Crystal & Symmetry & System & Theory & Remark & Ionization potential [eV] \\
\hline
RuGe(110) slab & P2₁3 & from the bulk band edges & ML-r²SCAN & - & 4.97 \\
MgHf₄(AsO₄)₆(0001) slab & R3̄ & from the bulk band edges & ML-r²SCAN & - & 8.13 \\
Zn6Se7 & C2/c & (201) surface, from the bulk band edges & ML-r²SCAN+rVV10 & - & 5.84 \\
LaCuMgTe₃(103̄) slab & P2₁/m & from the bulk band edges & ML-r²SCAN & - & 4.65 \\
RbO₂H₂F(100) slab & P4̄2₁m & from the bulk band edges & ML-r²SCAN & - & 6.07 \\
Zn₃AlPS₃(011̄2) slab & R3m & from the bulk band edges & ML-HSE06 & - & 6.40 \\
Bi₂FeTiO₆(110) slab & P2₁/c & from the bulk band edges & ML-HSE06 & - & 4.74 \\
BaAs₂O₆(001) slab & C2/m & from the bulk band edges & ML-HSE06 & - & 4.52 \\
Hf₃SnO₈(012) slab & P2 & from the bulk band edges & ML-HSE06 & - & 8.14 \\
AmIF(001) slab & P4/nmm & from the bulk band edges & ML-r²SCAN & - & 4.16 \\
Ba₉VCr₈Te₃O₃₂(101̄0) slab & P6₃/mmc & from the bulk band edges & ML-HSE06 & - & 4.74 \\
RbSCN (rubidium thiocyanate) & Pnma & (010)-oriented surface, from the bulk band edges & ML-HSE06 & - & 6.13 \\
Cu6SiWS8 & P63mc & (0001) surface, from the bulk band edges & ML-HSE06 & - & 5.74 \\
SrAlF₅ (strontium pentafluoroaluminate) & P2₁2₁2₁ & (210)-oriented surface, from the bulk band edges & ML-r²SCAN & - & 9.53 \\
ZnTe₂(001) slab & Pnnm & from the bulk band edges & ML-HSE06 & - & 4.86 \\
Rb₃NdV₂O₈(100) slab & P2₁/m & from the bulk band edges & ML-r²SCAN & 4f levels left out & 5.01 \\